Formula, Symmetry, System, Functional, Remark, (+/0) thermodynamic transition level above the valence band edge [eV]
cadmium selenide, "P63mc, #186", substitutional Cl impurity at the Se site, ML-DD-RSH-CAM, further charges may be stable, 2.10
YSiTe3, "P-31m, #162", Si self-interstitial, ML-HSE, further charges may be stable, 0.90